Estimates, from a fitted model

For each compound: ML-estimated average atomic volume [Å³ per atom]; ML-estimated thermal conductivity λ [W/(m K)]
calcium cadmium chromium fluoride Ca0.9Cd0.1CrF6: 14.5, 2.12
TeH2ClF: 17.4, 0.83
europium mercury bismuth oxide Eu2HgBi2O7: 15.7, 1.78
Na8Pt4O9: 13.3, 3.30
AlTeO3F: 12.6, 2.37
Al2As2H18PdO18 [P-1, no. 2]: 8.8, 1.94
SnH8C4Cl4O2: 14.2, 1.18
Ce3Pb2S8I: 26, 0.74